Surrogate-model predictions

We ran estimated r²SCAN+rVV10 on the TaNi$_3$(010) (Pmmn)/NbIr(110) (P4/mmm) interface and found that its separation work is 5.05 J m⁻².
When the TbMg(100) (Pm-3m)/La$_2$Si$_2$O$_7$(011) (P2$_1$/c) interface is calculated with estimated r²SCAN+rVV10 (remark: this method failed a lab check: work of separation), the separation work is 1.81 J m⁻².
We ran estimated r²SCAN+rVV10 on the ScGe(111) (Cmcm)/MnIr(110) (P4/mmm) interface and found that its separation work is 3.52 J m⁻².
We ran estimated r²SCAN+rVV10 on the LaPd$_3$(110) (Pm-3m)/Cs$_2$TeCl$_6$(110) (Fm-3m) interface (remark: this method failed a lab check: work of separation) and found that its separation work is 1.7 J m⁻².
When PtSi(011) covered by Zr(0001) is calculated with estimated r²SCAN+rVV10 (remark: this method has passed no lab check, and failed one on pairs that react), the ideal work of separation (W$_{sep}$) is 4.07 J m⁻².
When C2/m CoGe(001) on Pm-3m ZrRh3(111) is calculated with estimated r²SCAN+rVV10, the separation work is 3.84 J m⁻².
When the VNi$_3$(112) (I4/mmm)/TbZn(111) (Pm-3m) interface is calculated with estimated r²SCAN+rVV10, the separation work is 3.47 J m⁻².
We ran estimated r²SCAN+rVV10 on the ZrRu(110) (Pm-3m)/Cu(110) (Fm-3m) interface and found that its separation work is 3.47 J m⁻².